Values estimated by a neural network for known or invented materials (not calculations).

Calculations on the Te impurity in Cu at T = 500 K with ML-r2SCAN meta-GGA yield a free energy of segregation to grain boundaries of -0.96 eV.
Calculations on the Cr impurity in Ni at T = 700 K with ML-r2SCAN meta-GGA yield a free energy of segregation to grain boundaries of -0.18 eV.
With ML-r2SCAN meta-GGA, we obtain for Bi in Cu at 750 K a free energy of segregation to grain boundaries of -1.02 eV.
Calculations on the Ir impurity in Al at T = 650 K with ML-r2SCAN meta-GGA yield a free energy of segregation to grain boundaries of -0.63 eV.
With ML-r2SCAN meta-GGA, we obtain for the Sc impurity in Cu at T = 450 K a free energy of segregation to grain boundaries of -0.86 eV.
With ML-r2SCAN meta-GGA, we obtain for the H impurity in Ni at T = 500 K a free energy of segregation to grain boundaries of -0.29 eV.
With ML-r2SCAN meta-GGA, we obtain for the Ir impurity in Al at T = 550 K a free energy of segregation to grain boundaries of -0.63 eV.
Calculations on the Pb impurity in Pd at T = 600 K with ML-r2SCAN meta-GGA yield a free energy of segregation to grain boundaries of -0.34 eV.